Estimated by a model fitted to DFT

We ran ML-estimated HSE06 on Li on Hf's site next to Sn on Hf's site in monoclinic HfO2 (remark: shallow levels aren't counted) and found that its position of the +1/0 level above the VBM is 0.66 eV.